Output of a DFT surrogate for real and hypothetical materials:

When C2H6TeI2 (#15) is calculated with ML-r²SCAN+rVV10 shifted to the HSE06 gap, the n(0) is 2.32.
When RbScCr2O8 (#73) is calculated with ML-r²SCAN shifted to the HSE06 gap, the n(0) is 1.99.
When RbFe2ReBr8 (#2) is calculated with ML-r²SCAN+U+rVV10 shifted to the HSE06 gap, the n(0) is 2.06.
When HgMgO2 (C2/m) is calculated with ML-r²SCAN shifted to the HSE06 gap, the n(0) is 2.12.
We ran ML-r²SCAN+rVV10 shifted to the HSE06 gap on Ta9Tl2TeBr23Cl4 (#87) and found that its n(0) is 2.53.
When NaLuB2O5 (P21/c) is calculated with ML-r²SCAN shifted to the HSE06 gap, the n(0) is 1.66.
We ran ML-r²SCAN+rVV10 shifted to the HSE06 gap on RaCa3Br8 (#139) and found that its n(0) is 1.80.
When Na4Tl8InSb3F24 (P21) is calculated with ML-r²SCAN shifted to the HSE06 gap, the n(0) is 1.79.
When BiMn2PaO8 (#82) is calculated with ML-r²SCAN+U shifted to the HSE06 gap, the n(0) is 2.59.
When K2HfCl6 (#128) is calculated with ML-r²SCAN+rVV10 shifted to the HSE06 gap, the n(0) is 1.76.
We ran ML-r²SCAN+rVV10 shifted to the HSE06 gap on CaCdI2Br2 (#12) and found that its n(0) is 1.98.
When Sc2Cu2Se2S (#7) is calculated with ML-r²SCAN+rVV10 shifted to the HSE06 gap, the n(0) is 3.18.
We ran ML-r²SCAN+rVV10 shifted to the HSE06 gap on C14H18Cl2I2N2 (P-1) and found that its n(0) is 1.82.
We ran ML-r²SCAN+rVV10 shifted to the HSE06 gap on C12H14N2O2S (#4) and found that its n(0) is 1.75.
We ran ML-r²SCAN shifted to the HSE06 gap on La3YbSO3F10 (P-1) and found that its n(0) is 1.532.
When Ca3BeMo5O13 (C2/c) is calculated with ML-r²SCAN+U shifted to the HSE06 gap, the n(0) is 2.28.